Surrogate-model predictions

- I41/amd YSi2(001) on Fm-3m Co2MnGe(100): estimated r²SCAN+rVV10 ideal work of separation 4.9 J/m²
- hexagonal ZrNi<sub>3</sub>(0001) on trigonal Ba<sub>5</sub>Nb<sub>4</sub>O<sub>15</sub>(0001): estimated r²SCAN+rVV10 (remark: this method failed a lab check: work of separation) ideal work of separation 1.06 J/m²
- cubic ScNi<sub>2</sub>(100) on tetragonal BAsO<sub>4</sub>(100): estimated r²SCAN+rVV10 (remark: this method failed a lab check: work of separation) ideal work of separation 2.49 J/m²
- trigonal Ti<sub>3</sub>O(0001) on tetragonal CuAu(110): estimated r²SCAN+rVV10 ideal work of separation 4.47 J/m²
- cubic YB<sub>12</sub>(111) on orthorhombic SrCaSn(100): estimated r²SCAN+rVV10 (remark: this method failed a lab check: work of separation) ideal work of separation 1.66 J/m²
- tetragonal TaMoN(001) on orthorhombic PtGeSe(010): estimated r²SCAN+rVV10 (remark: this method failed a lab check: work of separation) ideal work of separation 1.62 J/m²
- film of Co(0001) on Li-terminated LiAlO<sub>2</sub>(101) (γ-LiAlO2 type): estimated r²SCAN+rVV10 (remark: this method failed a lab check: a work of adhesion's change between two substrates) ideal work of separation 0.84 J/m²
- monoclinic La<sub>2</sub>Si<sub>2</sub>O<sub>7</sub>(001) on cubic KMgF<sub>3</sub>(100): estimated r²SCAN+rVV10 ideal work of separation 0.86 J/m²